Machine-learning estimates, not calculations

formula & functional & work of separation [J/m²] \\
\hline
PtSi (101)/HoRh (110) & ML-r2SCAN+rVV10 & 3.1 \\
Pm-3m HfIr3(111) on P63/mmc Zr3Al3C5(0001) & ML-r2SCAN+rVV10 & 4 \\